Machine-learning estimates, not calculations

{"compound": "Pnma SrGd2O4(001) on Fm-3m CaO(100)", "method": "ML-r2SCAN+rVV10", "work of interfacial separation [J/m2]": 1.04}
{"compound": "Fm-3m LiF(100) on F-43m GaSb(100)", "method": "ML-r2SCAN+rVV10", "work of interfacial separation [J/m2]": 0.29}
{"compound": "LuRh2(100) (Fd-3m)/ZrMo2(100) (Fd-3m) interface", "method": "ML-r2SCAN+rVV10", "work of interfacial separation [J/m2]": 5.71}
{"compound": "CoSi(111) (P2_13)/WSi2(001) (I4/mmm) interface", "method": "ML-r2SCAN+rVV10", "work of interfacial separation [J/m2]": 4.44}
{"compound": "LaCu2(10-11) (P6/mmm)/ScPd3(110) (Pm-3m) interface", "method": "ML-r2SCAN+rVV10", "work of interfacial separation [J/m2]": 3.41}
{"compound": "HfZrO4(001) (P-1) [baddeleyite (001)]/Bi2TeO5(100) (Aem2) interface", "method": "ML-r2SCAN+rVV10", "work of interfacial separation [J/m2]": 1.01}
{"compound": "ScSb(100) (Fm-3m)/VH2(110) (Fm-3m) interface", "method": "ML-r2SCAN+rVV10", "work of interfacial separation [J/m2]": 1.73}
{"compound": "P63/mcm Sc5Ge3(10-10) on I4/mcm Cr5B3(101)", "method": "ML-r2SCAN+rVV10", "work of interfacial separation [J/m2]": 4.04}
{"compound": "YIr2(111) (Fd-3m)/Sr2TiO4(001) (I4/mmm) interface", "method": "ML-r2SCAN+rVV10", "remark": "this method failed a lab check: work of separation", "work of interfacial separation [J/m2]": 1.37}
{"compound": "NbAs(101) (I4_1md)/MoB(001) (I4_1/amd) interface", "method": "ML-r2SCAN+rVV10", "work of interfacial separation [J/m2]": 3.22}
{"compound": "Ti(0001) (P6_3/mmc)/SiO2(101) (P4_12_12) interface", "method": "ML-r2SCAN+rVV10", "remark": "this method failed a lab check: work of separation", "work of interfacial separation [J/m2]": 3.32}
{"compound": "Ir(111) on top of B-terminated ZrB2(0001)", "method": "ML-r2SCAN+rVV10", "remark": "this method has passed no lab check, and failed one on pairs that react", "work of separation (WoS) [J/m2]": 5.03}
{"compound": "Al(110) (Fm-3m)/MnF2(110) (P4_2/mnm) interface", "method": "ML-r2SCAN+rVV10", "remark": "this method failed a lab check: work of separation", "work of interfacial separation [J/m2]": 1.11}
{"compound": "CuAu(001) (P4/mmm)/Mg2SiO4(100) (Pnma) interface", "method": "ML-r2SCAN+rVV10", "remark": "this method failed a lab check: work of separation", "work of interfacial separation [J/m2]": 1.3}
{"compound": "SnS(100) (Pnma)/PbTiO3(210) (P4mm) interface", "method": "ML-r2SCAN+rVV10", "work of interfacial separation [J/m2]": 0.61}
{"compound": "Tl(0001) (P6_3/mmc)/Re(10-10) (P6_3/mmc) interface", "method": "ML-r2SCAN+rVV10", "work of interfacial separation [J/m2]": 2.25}
{"compound": "Bi4Si3O12(100) (I-43d)/KCl(100) (Fm-3m) interface", "method": "ML-r2SCAN+rVV10", "work of interfacial separation [J/m2]": 0.35}
{"compound": "SrTl(110) (Pm-3m)/Cu6Sn5(001) (C2/c) interface", "method": "ML-r2SCAN+rVV10", "work of interfacial separation [J/m2]": 1.61}
{"compound": "Sn(101) (I4_1/amd)/RbErO2(10-14) (R-3m) interface", "method": "ML-r2SCAN+rVV10", "remark": "this method failed a lab check: work of separation", "work of interfacial separation [J/m2]": 0.66}
{"compound": "R-3m B6P(0001) on Pna21 ZnCl2(110)", "method": "ML-r2SCAN+rVV10", "work of interfacial separation [J/m2]": 1.41}
{"compound": "Nb3Pt(100) (Pm-3n)/Ru4Si3(001) (Pnma) interface", "method": "ML-r2SCAN+rVV10", "work of interfacial separation [J/m2]": 4.62}
{"compound": "Ag(110) (Fm-3m)/BaSnO3(100) (Pm-3m) interface", "method": "ML-r2SCAN+rVV10", "remark": "this method failed a lab check: work of separation", "work of interfacial separation [J/m2]": 1.35}
{"compound": "OsP2(001) (Pnnm)/LaInO3(110) (Pnma) interface", "method": "ML-r2SCAN+rVV10", "work of interfacial separation [J/m2]": 2.02}
{"compound": "PdTe2(0001) (P-3m1)/As2Te3(001) (C2/m) interface", "method": "ML-r2SCAN+rVV10", "remark": "this method failed a lab check: work of separation", "work of interfacial separation [J/m2]": 0.4}
{"compound": "Ni3S2(10-11) (R32)/MoP(0001) (P-6m2) interface", "method": "ML-r2SCAN+rVV10", "work of interfacial separation [J/m2]": 3.54}
{"compound": "ZrS(001) (P4/nmm)/Sb2S3(101) (Pnma) interface", "method": "ML-r2SCAN+rVV10", "remark": "this method failed a lab check: work of separation", "work of interfacial separation [J/m2]": 0.55}
{"compound": "La(111) on top of ScPO4(100)", "method": "ML-r2SCAN+rVV10", "remark": "this method failed a lab check: a work of adhesion's change between two substrates", "work of separation (WoS) [J/m2]": 1.19}
{"compound": "Rh(111) (Fm-3m)/Ba3MgNb2O9(11-20) (P-3m1) interface", "method": "ML-r2SCAN+rVV10", "remark": "this method failed a lab check: work of separation", "work of interfacial separation [J/m2]": 1.47}
{"compound": "P-421m BaTe3(001) on Pca21 CoAsS(010)", "method": "ML-r2SCAN+rVV10", "work of interfacial separation [J/m2]": 0.68}
{"compound": "ZnP2(001) (P4_32_12)/Sr2SnS4(010) (Ama2) interface", "method": "ML-r2SCAN+rVV10", "work of interfacial separation [J/m2]": 0.57}
{"compound": "BaO(100) (Fm-3m)/CuAlS2(110) (I-42d) interface", "method": "ML-r2SCAN+rVV10", "work of interfacial separation [J/m2]": 0.89}
{"compound": "MgAl2O4(100) (Fd-3m)/PbClF(001) (P4/nmm) interface", "method": "ML-r2SCAN+rVV10", "work of interfacial separation [J/m2]": 1.09}